These calculated values have been blurred a little, so none is exact.

We report the approximate r²SCAN with hybrid band edges electron barrier for a Ta₀.₆Si₀.₄O₂.₃/In₂AsP gate stack (remark: a learned potential made the glass; this method failed its lab check) as about 2.3 eV.
The entry for NbGe2 on InGaAs2(110) (remark: this method failed a lab check: a barrier's change between two contacts on one III–V crystal; this method failed a lab check: a barrier's change between two nitrides or other such compounds on Si or Ge) records the approximate r²SCAN with HSE06 band edges hole barrier as about 1.12 eV.
In this work, the segregation energy (from the interior of In0.25Ga0.75As) for Ga- or In-site Si at the In₀.₂₅Ga₀.₇₅As-on-GaAs(001) interface (0.78·10¹⁴ at./cm²) at the approximate DFT-r2SCAN level is 0.06 eV.
[approximate r²SCAN with HSE06 band edges] The hole barrier for a HfC contact to O-terminated diamond(001) (remark: this method failed its lab check) is 2.12 eV.
If approximate DFT-r2SCAN is used for the complex formed by a scandium substitutional on silicon and an aluminum substitutional on silicon (Sc(Si)–Al(Si)) in 4H-silicon carbide (P6₃mc), the resulting transition level above valence band (-1/-2) is about 1.0 eV.
Property: shift of the electron barrier; system: P for Ge in the film (site 7, with 4 Ti and 2 Ge as neighbours) at a contact of amorphous Ti0.33(Si,Ge)0.67 on Si0.5Ge0.5, sample 1; approximate HSE06+SOC value: about -0.08 eV.
At the approximate DFT-HSE06 level, the binding energy (positive if they attract) (Fermi level at mid-gap) for the complex formed by nitrogen on a lattice site and aluminum on a lattice site (N(Si)–Al(Si)) in silicon is 1.57 eV.
Method: approximate DFT-r2SCAN; property: segregation energy (from the interior of Ge); structure: the Ge/Si(111) heterojunction with Br incorporated interstitially at the interface (1.95·10¹⁴ at./cm²) (remark: another sort of site lies lower); value: about -0.07 eV.
As for H as an interstitial at the interface of Si0.5Ge0.5 on Si(110) (1.19×10¹⁴ per cm²) (remark: the alloy is an ordered stand-in), the segregation energy (from the interior of Si0.5Ge0.5) with approximate DFT-HSE06 comes out at about -0.1 eV.
We report the approximate r²SCAN+rVV10 work of separation for an orthorhombic Cu₃Sn(100)/cubic TbMg(111) stack as about 2.05 J/m².
Going by approximate r²SCAN (Ansatz, unrelaxed), the shift of the electron barrier for the As_Ge substitutional defect with 5 Ti, 1 Ge and 1 Si neighbours in the a-Ti₀.₃₃(Si,Ge)0.67 contact layer on Si₀.₅Ge₀.₅ (site 5 of sample 2) should be about 0.05 eV.
Based on approximate HSE06 (VASP, unrelaxed), the segregation energy from the bulk for P substituting for Si in plane 1 (site 1, 4 Si neighbors) at the a-Ti₀.₃₃Si₀.₆₇/Si interface, sample 3 is estimated at -0.5 eV.
In the approximate r²SCAN+rVV10 description of single-layer SnS₂ contacted by Ag(111), the unrelaxed work of separation is about 1.41 J/m².
The approximate r²SCAN (VASP, relaxed) prediction for the segregation energy from the bulk of S_Si at the a-Ti₀.₅₀(Si,Ge)0.50/Si₀.₅Ge₀.₅ contact (sample 11, plane 1, site 1, neighbours: 2 Ge, 2 Si) is -1.68 eV.
